A fitted model's guesses for possibly hypothetical materials:

## Co1 Ir1 O6 Ta1 [P42nm]
ML-r²SCAN+U results
me* (DOS): 5.5 m0

## Cr1 Ge2 La6 Te14 [P1]
ML-r2SCAN meta-GGA results
me* (DOS): 1.84 m0

## Ge14H12CuN4S4 [C2/c]
ML-r²SCAN+rVV10 results
me* (DOS): 4.4 m0

## Cl6 K1 Mn1 Pu1 [P-31c]
ML-r²SCAN+U results
me* (DOS): 17.9 m0

## Ag2 Cs4 F10 Hf1 O2 Zr1 [P-1]
ML-r2SCAN meta-GGA results
me* (DOS): 0.76 m0

## Li2ZrAs2 [P-3m1]
ML-r²SCAN+rVV10 results
me* (DOS): 1.55 m0

## Cu1 Mn1 O3 [R-3]
ML-r²SCAN+U results
me* (DOS): 4.1 m0

## Cr4 Cu5 Ge1 Li2 O16 [Cm]
ML-r²SCAN+U results
me* (DOS): 5.2 m0